These notes report only estimates from a machine-learned model of what the named methods would give, not calculations or measurements. Some random noise has been added.

The value we adopt for the ML-r2SCAN segregation energy (energy change on moving the dopant from inside the semiconductor to its most stable interface site) of the Ga-on-Ge substitution at the interface of Ge(110) with an overlayer of VNi3 (remark: an idealized interface) is -0.5 eV.
In ML-r2SCAN, the segregation energy (negative when the best interface site is more stable than a site inside the semiconductor) associated with the Ru interstitial at the buried interface of TaSn2-covered Si(001) (remark: an idealized interface) is about -2.19 eV.
At the ML-HSE06 level, the binding energy (cost of moving the two defects far apart, all species neutral) for the first-neighbour pair formed by substitutional Hf on the Mg site and one Se atom in place of a host O atom in MgO (Fm-3m) is about 0.0 eV.
The entry for one Si atom in place of a host In atom adjacent to the N_i defect in InP records the ML-HSE06 pairing energy (isolated neutral defects minus neutral pair, positive if bound) as about 2.20 eV.
System: an interstitial Zr atom at the boundary between SiGe(110) and a film of NiGe (remark: an idealized interface); functional: ML-r2SCAN; segregation energy (minimum dopant energy over interface sites minus its energy within the semiconductor): -2.3 eV.
For the relaxed separation work of TiSi(210) (FeB structure) covered first with H at an areal density of 8.9 nm^-2 and then with Sn(100) (remark: not checked against measurements), ML-r2SCAN yields 0.70 J/m².
Next is a pair of adjacent defects in hexagonal La2O3 comprising an interstitial Cl atom and substitutional C on the O site, where ML-HSE06 puts the binding energy (energy released when two neutral defects form a neutral pair) at 0.7 eV.
The binding energy (energy released when two neutral defects form a neutral pair) for interstitial Mn paired with substitutional Te on the O site at nearest-neighbour distance in orthorhombic Si2N2O, according to ML-HSE06, is 0.3 eV.
If ML-r2SCAN+rVV10 is used for the Rh(111)/olivine-type BeAl2O4(100) boundary decorated with an amount of Al equivalent to 0.87 ML (remark: this method failed a lab check: a work of adhesion's change between two substrates), the resulting relaxed work of separation (impurity left on the energetically preferred surface) is 2.0 J/m2.
Within ML-HSE06, the pair dissociation energy (energy needed to split the neutral pair into isolated neutral defects) for Ru at a site normally held by Ca paired with one Se atom in place of a host F atom at nearest-neighbour distance in CaF2 (Fm-3m) comes to about 6.1 eV.
Based on ML-r2SCAN, the interface segregation energy (lowest-energy interface site minus semiconductor bulk site) for the B_i defect at the interface of Si(001) with an overlayer of Ni3Sb (relaxed from COD 1537947) (remark: an idealized interface) is estimated at -3.62 eV.
Question: For the YH2/Si(001) interface with one In atom in place of a host Si atom (remark: an idealized interface), what is the interface segregation energy in ML-r2SCAN? Answer: -1.0 eV.
Evaluating the association energy (energy released on pairing, with all species neutral) for the nearest-neighbour configuration of one Ru atom in an interstitial position and one Cd atom in place of a host Ge atom in SiGe (F-43m) with ML-HSE06 gives about 1.6 eV.
For the nearest-neighbour configuration of one Ga atom in place of a host B atom and O at an interstitial site in zinc-blende BAs, the ML-HSE06 binding energy (drop in energy from two distant neutral defects to one neutral pair) is 0.92 eV.
In ML-r2SCAN+rVV10, the relaxed film-substrate work of separation associated with rock salt-type SrO(001) covered first with S at a dose of 1.1e15 cm^-2 and then with Ag(111) (remark: this method failed a lab check: a work of adhesion's change between two substrates) is about 0.8 J/m2.
